Output of a DFT surrogate for real and hypothetical materials:

ZnCoRuN in P-1, triclinic was studied in ML-DFT-r2SCAN, where its elastic anisotropy (universal index) equals 0.82.

Within ML-DFT-r2SCAN, Li₃YbSb₂ in P-3m1, trigonal is found to have an elastic anisotropy (universal index) of 1.05.

Within ML-r2SCAN+rVV10, Na₃Y₃Bi₂C₅ in Cmcm, orthorhombic is found to have an elastic anisotropy (universal index) of 5.2.

Mg₈ZnIn₂ in Immm, orthorhombic was studied in ML-DFT-r2SCAN, where its elastic anisotropy (universal index) equals 0.89.

Within ML-r2SCAN+rVV10, Sc₄MnSe₇ in Fd-3, cubic is found to have an elastic anisotropy (universal index) of 0.181.

Within ML-DFT-r2SCAN, Sr₂Au₂In₃ in P1, triclinic is found to have an elastic anisotropy (universal index) of 1.06.

Within ML-r2SCAN+rVV10, CrSe₅ in P2/m, monoclinic is found to have an elastic anisotropy (universal index) of 3.5.

Within ML-DFT-r2SCAN, Y₂In₂Te₃As₆ in R-3, rhombohedral is found to have an elastic anisotropy (universal index) of 0.99.